# Output of a DFT surrogate for possibly hypothetical materials (not first-principles results)

- I4/mmm Sr2ZnN2 (001)/I-4 ZnAl2Se4 (001) interface, coincidence cell 2: ML-r2SCAN+rVV10 with HSE06 band edges VBM of Sr2ZnN2 relative to ZnAl2Se4 1.33 eV
- P42/mnm TiO2 (101)/Pmn21 Cu2CdSiSe4 (110) interface: ML-r2SCAN+rVV10 with HSE06 band edges VBM of TiO2 relative to Cu2CdSiSe4 -2.16 eV
- Fm-3m RbCl (100)/Fd-3m C (100) interface: ML-r2SCAN+rVV10 with HSE06 band edges VBM of RbCl relative to C -0.58 eV
- Fm-3m BaF2 (111)/P4/nmm LaOCl (001) interface: ML-r2SCAN+rVV10 with HSE06 band edges VBM of BaF2 relative to LaOCl -1.94 eV
- I41/a BaWO4(101) on P63/mmc LiNbO2(0001): ML-r2SCAN+rVV10 with HSE06 band edges VBM of BaWO4 relative to LiNbO2 -4.66 eV
- Pbam PbZrO3(001) on P-4m2 InGaAs2(100) [zincblende (110)]: ML-r2SCAN+rVV10 with HSE06 band edges VBM of PbZrO3 relative to InGaAs2 -2.12 eV
- P-3m1 MgO2H2 (0001)/Pc Ag2ZnSiO4 (010) interface: ML-r2SCAN+rVV10 with HSE06 band edges VBM of MgO2H2 relative to Ag2ZnSiO4 -0.84 eV
- R-3m RbErS2 (10-14)/Fd-3m Ca2Ta2O7 (100) interface: ML-r2SCAN+rVV10 with HSE06 band edges (remark: 4f levels left out) VBM of RbErS2 relative to Ca2Ta2O7 0.43 eV
- Fm-3m NaCl(100) on Pmc21 ScAlN2(010) [wurtzite (10-10)]: ML-r2SCAN+rVV10 with HSE06 band edges VBM of NaCl relative to ScAlN2 -3.37 eV
- Pnnm PtO2 (110)/P21/c LaVO4 (011) interface: ML-r2SCAN+rVV10 with HSE06 band edges VBM of PtO2 relative to LaVO4 1.24 eV
- R-3c GaF3 (01-12)/P21/m HfSe3 (10-1) interface: ML-r2SCAN+rVV10 with HSE06 band edges VBM of GaF3 relative to HfSe3 -6.65 eV
- P63/mmc MgMoN2(0001) on P63/mmc MoSe2(0001): ML-r2SCAN+rVV10 with HSE06 band edges VBM of MgMoN2 relative to MoSe2 1.20 eV
- P-3m1 Mg3Sb2 (01-11)/Fm-3m CrN (100) interface: ML-r2SCAN+rVV10 with HSE06 band edges VBM of Mg3Sb2 relative to CrN 0.96 eV
- I-42d CuGaS2 (110)/I-42d AgInTe2 (001) interface: ML-r2SCAN+rVV10 with HSE06 band edges VBM of CuGaS2 relative to AgInTe2 -0.44 eV
- P21/c As2Se3 (010)/Pnma YAlO3 (001) interface: ML-r2SCAN+rVV10 with HSE06 band edges VBM of As2Se3 relative to YAlO3 1.82 eV
- P42/mnm MgF2 (110)/C2/m Ca3V2O8 (100) interface: ML-r2SCAN+rVV10 with HSE06 band edges VBM of MgF2 relative to Ca3V2O8 -2.74 eV
- F-43m BAs (110)/Fm-3m CaTe (100) interface: ML-r2SCAN+rVV10 with HSE06 band edges VBM of BAs relative to CaTe 0.28 eV
- I41/a BaMoO4 (001)/R-3m RbPrSe2 (0001) interface, coincidence cell 2: ML-r2SCAN+rVV10 with HSE06 band edges (remark: 4f levels left out) VBM of BaMoO4 relative to RbPrSe2 -4.94 eV
- Cmcm Sr3Sn2O7(100) on P-3m1 BaMg2As2(0001): ML-r2SCAN+rVV10 with HSE06 band edges VBM of Sr3Sn2O7 relative to BaMg2As2 -3.10 eV
- Pm-3m KMgF3(100) on P4/nmm Ba2OTe(001): ML-r2SCAN+rVV10 with HSE06 band edges VBM of KMgF3 relative to Ba2OTe -5.18 eV
- Fm-3m HfO2 (111)/I-42d AgInSe2 (101) interface: ML-r2SCAN+rVV10 with HSE06 band edges VBM of HfO2 relative to AgInSe2 -2.41 eV
- Fd-3m CoCr2O4(110) on F-43m BeSe(110): ML-r2SCAN+rVV10 with HSE06 band edges VBM of CoCr2O4 relative to BeSe -1.15 eV
- C2/c BiVO4 (010)/R-3c Al2O3 (11-23) interface: ML-r2SCAN+rVV10 with HSE06 band edges VBM of BiVO4 relative to Al2O3 0.28 eV
- I41/a CaWO4(001) on I4/mmm Ca4As2O(001), fit 2: ML-r2SCAN+rVV10 with HSE06 band edges VBM of CaWO4 relative to Ca4As2O -4.44 eV
- R-3c CaCO3 (10-14)/I4/mmm Ca4Sb2O (001) interface: ML-r2SCAN+rVV10 with HSE06 band edges VBM of CaCO3 relative to Ca4Sb2O -4.23 eV
- Fm-3m HfO2 (110)/Cc Cu2GeSe3 (010) interface: ML-r2SCAN+rVV10 with HSE06 band edges VBM of HfO2 relative to Cu2GeSe3 -3.31 eV
- P63/mmc BaAgP(11-20) on Fd-3m Si(111): ML-r2SCAN+rVV10 with HSE06 band edges VBM of BaAgP relative to Si 0.17 eV
- I-42d AgAlTe2(103) on I4/mmm Bi2O2Te(101): ML-r2SCAN+rVV10 with HSE06 band edges VBM of AgAlTe2 relative to Bi2O2Te -0.01 eV
- I-42d CuAlSe2(101) on P63/m Si3N4(11-20): ML-r2SCAN+rVV10 with HSE06 band edges VBM of CuAlSe2 relative to Si3N4 1.59 eV
- P-3m1 Ge2Sb2Te5 (0001)/I4/mmm K2HgO2 (110) interface: ML-r2SCAN+rVV10 with HSE06 band edges VBM of Ge2Sb2Te5 relative to K2HgO2 1.03 eV
- P212121 Rb2S5 (001)/Fmmm Cs2P3 (111) interface, coincidence cell 3: ML-r2SCAN+rVV10 with HSE06 band edges VBM of Rb2S5 relative to Cs2P3 -1.65 eV
- Cmc21 Mg2PN3 (100)/P42/mnm TiO2 (101) interface, coincidence cell 3: ML-r2SCAN+rVV10 with HSE06 band edges VBM of Mg2PN3 relative to TiO2 0.79 eV